Output of a DFT surrogate (not simulated directly).

compound & symmetry & case & theory & remark & result \\
\hline
CdNiBeF$_{6}$ & #163 & - & ML-r²SCAN+U & - & n-type DOS effective mass 0.55 m₀ \\
CsHgAlF$_{6}$ & #74 & Cs vacancy (V$_{\mathrm{Cs}}$), in the growth that favours it most & ML-r²SCAN with HSE06 band edges & further charges may be stable & formation energy in the +2 charge state with the Fermi level at the valence band maximum 1.59 eV \\
CsCa4HgP5 & P21 & - & ML-r2SCAN & - & atomic volume 26.6 Å^3/atom \\
GeSc$_{2}$Al$_{3}$ & #123 & - & ML-r2SCAN & - & reflectance at the dip 55.1 % \\
Mg2Zr(MnO3)2 & R-3m & - & ML-r²SCAN+rVV10 shifted to the HSE06 gap & - & η$_{max}$ of an ideal 0.5 μm thick solar cell (direct transitions only) 0.0 % \\
CaPt$_{6}$B$_{3}$ & #8 & - & ML-r2SCAN & - & R(633 nm) 56.5 % \\
RuTeSeS & #11 & - & ML-r²SCAN+rVV10 & - & Debye-averaged speed of sound 2.70 km s⁻¹ \\
Ba$_{6}$Sr$_{2}$Cr$_{3}$Bi$_{2}$TeC$_{2}$ & #2 & - & ML-r²SCAN+rVV10 & - & density 5.37 g/cm^3 \\
Mo$_{4}$Mn$_{2}$Al$_{3}$C$_{3}$ & #15 & - & ML-r2SCAN & - & atomic volume 12.6 Å^3/atom \\
tetragonal Sn(110) grown on NaCl-type KI(110), coincidence cell 3 & - & - & ML-r²SCAN+rVV10 & - & d$_{min}$ (film–substrate) 3.31 Å \\
LiHS$_{2}$O$_{7}$ & #14 & - & ML-r2SCAN & - & B/G ratio 1.59 \\
Ta$_{2}$Mn$_{2}$Ir$_{3}$Rh$_{9}$ & #38 & - & ML-r2SCAN & - & formation energy with SOC -0.42 eV/atom \\